Ca4Zr4TiGe7O28 (space group R-3, no. 148) | ML-r2SCAN+U | predicted least direct gap slope with log volume -3.03 eV
ordered ZnTe0.8Se0.2 (space group P3m1, no. 156) | ML-r2SCAN | electron mass (along c) 0.251 m_e
Sc3Pd4In2 (space group P-3m1, no. 164) | ML-r2SCAN | interband ε2 (5 eV) 9.4
La2NiIr3Ga4 (space group P-4m2) | ML-r2SCAN (remark: probably metallic, and in good metals electrons carry most of the heat) | minimum lattice thermal conductivity 0.591 W/(m K)